Estimates, from a fitted model

For each compound: ML-estimated Young modulus [GPa]; ML-estimated ΔH_f [eV/atom]; ML-estimated Debye temperature [kelvin]; ML-estimated shear modulus [gigapascals]
Ti₃Al₀.₉₉V₀.₁₁C₁.₈, 290 -0.82 728 123
Tb₃EuO₆, 168 -3.79 380 64
Ce₃Sn₇, 89 -0.66 220 34.8
Ti0.8W0.2C, 502 -0.84 795 212
ZrSnO₄, 234 -2.90 551 90
Ti₂BS, 270 -1.25 651 110
HoRu2In, 159 -0.35 281 62
Co3P, 205 -0.40 426 74
Zr₀.₀₃Ti₀.₉₇C₀.₉₈, 453 -0.97 916 190
Ti₂Nb₈Ge₉N₀.₉Sb₀.₁, 270 -0.61 457 107
V₂Ti₂NO₃, 262 -2.33 610 104
TiGe, 196 -0.68 473 77
Hf3Al1.2Si0.8, 206 -0.61 321 84
Er2Pd2O7 (Fd-3m), 242 -2.17 451 94
TaPtB, 352 -0.69 373 137
Er6Mn6Te2Pb4O31, 174 -2.37 392 70
Sn(RuB)₂, 255 -0.28 422 103
HfZrMoC₃, 430 -0.78 616 178
Ta₄AlN₃, 320 -0.98 392 125
Ho₂CuGe₂, 144 -0.80 323 58
CeB4Fe4, 298 -0.44 569 115
ScMnFe0.2Cu1.8, 121 -0.19 340 46.2
Fe₃SbO₇ (P-1), 223 -1.66 563 83
Gd₃NbO₇, 182 -3.59 422 74
Ir₅Ru, 524 -0.01 420 215
CoLa₀.₀₅Y₁.₉₅S₄, 89 -1.82 324 34.5
Ti₁.₀₅₆Co₁.₇₈₉Ge₀.₀₅Nb₀.₁₀₅, 212 -0.38 442 78
Zr₀.₀₆Ti₁.₉₄V₈C₉N, 426 -0.68 846 178
Sc0.84Nb0.16C, 294 -0.74 717 122
Ti₀.₃₆Ta₀.₃₂₂₅Nb₀.₁₀₇₅V₀.₂₁B, 450 -0.84 676 187
Ta₀.₁₄V₀.₈₆C, 470 -0.57 843 208
V0.1Fe1.9 (Pm-3m), 204 0.02 463 79